Machine-learning estimates, not calculations

We ran ML-estimated r2SCAN+rVV10 on a film of MgPd(100) [Pm-3m] on Cu2GeTe3(010) [Imm2] and found that its W_sep is 1.66 J/m^2.
When a film of Nb(100) [Im-3m] on LaS(100) [Fm-3m] is calculated with ML-estimated r2SCAN+rVV10, the W_sep is 1.89 J/m^2.
We ran ML-estimated r2SCAN+rVV10 on I4/mcm W2B(211) on Pm-3m CsAu(110) (remark: this method failed a lab check: work of separation) and found that its W_sep is 1.46 J/m^2.
We ran ML-estimated r2SCAN+rVV10 on a film of Nb3B2(100) [P4/mbm] on Ta4N5(100) [I4/m] and found that its W_sep is 3.23 J/m^2.
We ran ML-estimated r2SCAN+rVV10 on a film of TiRu(111) [Pm-3m] on TbHg(100) [Pm-3m] and found that its W_sep is 3.76 J/m^2.
We ran ML-estimated r2SCAN+rVV10 on a film of GeTe(110) [Fm-3m] on Pb2O3(10-1) [P2_1/c] and found that its W_sep is 1.26 J/m^2.
We ran ML-estimated r2SCAN+rVV10 on a film of AuSn4(010) [Ccce] on SnO2(100) [P4_2/mnm] (remark: this method failed a lab check: work of separation) and found that its W_sep is 0.77 J/m^2.
When a film of Ni3Ge(111) [Pm-3m] on YNiSb(110) [F-43m] is calculated with ML-estimated r2SCAN+rVV10 (remark: this method failed a lab check: work of separation), the W_sep is 2.68 J/m^2.